Predictions of a model fitted to DFT for known or invented materials:

compound & space group & method & shear modulus of elasticity [GPa] \\
\hline
Sn5S2 & R-3m & ML-r2SCAN & 20.8 \\